Estimates, from a fitted model

Each compound, then its ML-estimated E_g [eV]
Ho2Tl4Se6S3 | 1.15
Pb$_3$B$_2$O$_6$ | 3.49
Sn$_{0.25}$W$_{0.75}$Se$_2$ | 1.11
In$_{0.8}$Ga$_{0.2}$P | 1.62
RbGaGeS4 | 3.36
Sb2Te2.1Se0.9 | 0.30
NaInSnTe2.4S1.6 | 1.51
Mg$_2$N$_{0.99}$Cl$_{0.01}$F | 4.34
SnFeBO4 (Pnma) | 2.36
Rb$_2$InNb$_2$Se$_{6.6}$S$_{4.4}$ | 1.62
BeSnAs2 | 1.20
Cu$_{11}$P$_6$O$_{26}$ | 2.77
AlO$_{2.7}$F$_{0.3}$ | 6.26
AlY$_3$Se$_6$ | 2.30
Co$_2$ZnSn$_{0.1}$Si$_{0.9}$S$_4$ (I-4) | 1.44
Cs$_3$Nb$_3$Sc$_2$O$_{12}$ | 4.30
In$_{0.2}$Al$_{0.8}$Sb | 1.53
SnIn2Te6Ge | 0.68
InHg$_2$AgSe$_4$ (I-42m) | 0.40
MgO$_{0.96}$F$_{0.04}$ | 7.85
Ag$_2$CdSe$_2$ | 0.98
Ag$_{1.84}$B$_2$Na$_{0.16}$S$_7$ | 2.42
Ca3Ni(TeS3)4 | 1.53
SnTlSb$_3$Se$_6$ | 0.79